All values below are estimates from a machine-learned model of what the named method would give, not calculations or measurements. Some random noise has been added.

We consider C-ended tungsten carbide-type WC(0001) covered first with 3.4e14 Ti atoms per square centimetre and then with Cr(110) (remark: this method has passed no lab check, and failed one on pairs that react), for which the ML-predicted r2SCAN+rVV10 relaxed work of separation (impurity left on the energetically preferred surface) is 4.6 J/m².
What does ML-predicted HSE06 give for the neutral complex binding energy of In substituting for Si and the Ag interstitial on neighbouring sites in silicon? 1.5 eV.
ML-predicted HSE06 association energy (energy released on pairing, with all species neutral) for monolayer WSe2 containing Ca on the W sublattice and Si on the Se sublattice as nearest neighbours: 0.74 eV.
The ML-predicted HSE06 functional places the binding energy for SiGe, ordered as zinc blende (the real alloy is random) containing Sc substituting for Ge and a single Nb interstitial as nearest neighbours (remark: all defects neutral) at 2.10 eV.
Based on ML-predicted r2SCAN, the impurity-modified work of separation for Rh(111)/corundum-type In2O3(0001) with 2/3 ML of Cl between film and substrate (remark: not checked against measurements) is estimated at 0.2 J/m2.
Within ML-predicted HSE06, the sequential binding energy (energy with which the preformed neutral cluster holds one further neutral interstitial) for the complex formed when a single Cr interstitial joins a vacant site bordered by two Ga in substitutional positions in Si (Fd-3m) comes to 2.4 eV.
[ML-predicted r2SCAN] The work of separation for the CuZn(110)/Sr2TiO4(001) (K2NiF4 structure) boundary decorated with H at an areal density of 4.4 nm^-2 (remark: not checked against measurements) is 0.4 J/m2.
